{"formula": "tetragonal Ba3LaO4", "sg": "P4/nmm", "xc": "ML-r2SCAN", "energy of formation [eV/atom]": -2.89}